Surrogate-model predictions

| Compound | Space group | Case | Functional | Long-range migration barrier [eV] |
|---|---|---|---|---|
| YOF | R-3m | Ca on the Y site paired with a Y vacancy carrying total charge -4, rhombohedral | ML-estimated HSE06 | 2.75 |